Estimated by a model fitted to DFT

Calculations on Mg2Sn (110) (Fm-3m) covered by SiO2 (100) (P4_12_12) with ML-predicted r2SCAN+rVV10 yield a work of separation of 2.82 J/m².